# Machine-learning estimates for materials that may not exist

When the (110) surface of BaCa(O2)2 in C2 is calculated with ML-r²SCAN, the energy of occupied surface states above the valence band maximum is 0.265 eV.
We ran ML-r2SCAN+U+rVV10 on the (010) surface of FeCF2 in C2/m and found that its energy of occupied surface states above the valence band maximum is 0.244 eV.
When the (110) surface of Ca2Nb2O7 in Imma is calculated with ML-r²SCAN, the energy of occupied surface states above the valence band maximum is 0.311 eV.
When a (100)-oriented surface of BeMg4S5 in I-4m2, No. 119 is calculated with ML-r²SCAN, the energy of occupied surface states above the valence band maximum is 0.226 eV.
We ran ML-r2SCAN+U on a (310)-oriented surface of BMoO4 in C2/c, No. 15 and found that its energy of occupied surface states above the valence band maximum is 0.510 eV.
We ran ML-r²SCAN on a (01-11)-oriented surface of Mo2LiCs3O8 in P-3m1, No. 164 and found that its energy of occupied surface states above the valence band maximum is 0.244 eV.
When a (211)-oriented surface of BeS in F-43m, No. 216 is calculated with ML-r²SCAN, the energy of occupied surface states above the valence band maximum is 0.84 eV.
We ran ML-r²SCAN on a (10-1)-oriented surface of CaZn5O6 in C2/m, No. 12 and found that its energy of occupied surface states above the valence band maximum is 0.167 eV.
When a (101)-oriented surface of Mo2CaO7 in P2_1, No. 4 is calculated with ML-r²SCAN, the energy of occupied surface states above the valence band maximum is 0.420 eV.
When a (100)-oriented surface of BeBO3 in P2_1/c, No. 14 is calculated with ML-r²SCAN, the energy of occupied surface states above the valence band maximum is 0.220 eV.
We ran ML-r²SCAN on a (100)-oriented surface of Ti2ZrO6 in C2/c, No. 15 and found that its energy of occupied surface states above the valence band maximum is 0.202 eV.
We ran ML-r2SCAN+U on the (11-1) surface of RaCrF6 in C2/m and found that its energy of occupied surface states above the valence band maximum is 0.250 eV.